BFN2Sr2 (space group Pnma, #62), Be substitutional on B by ML-DD-RSH-CAM (remark: further charges may be stable) => (0/-) defect level below the bottom of the conduction band 3.11 eV
B4HfTa (space group Immm, #71) by ML-r2SCAN => unscreened plasma energy (minimum over polarisation directions) 7.00 eV
Hg2NiTi6 (space group P-62m, #189) by ML-r2SCAN => imaginary part of the interband dielectric function at 0.5 eV 58
Gd14HgLa (space group Fmmm, #69) by ML-r2SCAN => plasma frequency along the direction where it is highest 1.86 eV